Machine-learning estimates, not calculations

## CrB4(101) on a GaAs(100) substrate
ML-r2SCAN+rVV10 results
remark: this method failed a lab check: work of separation
interfacial work of separation: 1.9 J/m2

## TaSi2(10-10) on a Ba3Nb2O8(01-12) substrate
ML-r2SCAN+rVV10 results
remark: this method failed a lab check: work of separation
interfacial work of separation: 1.3 J/m2

## TaB(010) on a BeSe(100) substrate
ML-r2SCAN+rVV10 results
remark: this method failed a lab check: work of separation
interfacial work of separation: 2.6 J/m2

## Fm-3m NiSi2(110) on P63/mmc V2GaC(0001)
ML-r2SCAN+rVV10 results
interfacial work of separation: 4.4 J/m2

## SrNb4O6(001) on a Nb(100) substrate
ML-r2SCAN+rVV10 results
interfacial work of separation: 2.2 J/m2

## LuRh2(111) on an Al(111) substrate
ML-r2SCAN+rVV10 results
interfacial work of separation: 4.3 J/m2

## PtSi(101) on a Bi2O2Se(101) substrate
ML-r2SCAN+rVV10 results
remark: this method failed a lab check: work of separation
interfacial work of separation: 0.9 J/m2

## Ba2OTe(001) on a SiO2(100) [I-42d] substrate
ML-r2SCAN+rVV10 results
interfacial work of separation: 1.1 J/m2

## P-3m1 NiTe2(0001) on Pm-3m ScPt3(111)
ML-r2SCAN+rVV10 results
interfacial work of separation: 2 J/m2

## Ti5Te4(100) on a TmTl(110) substrate
ML-r2SCAN+rVV10 results
interfacial work of separation: 1.1 J/m2

## Mo3Ge(100) on a NbC(100) substrate
ML-r2SCAN+rVV10 results
interfacial work of separation: 2.9 J/m2

## LaGa2(10-12) on a PbS(100) substrate
ML-r2SCAN+rVV10 results
remark: this method failed a lab check: work of separation
interfacial work of separation: 1.5 J/m2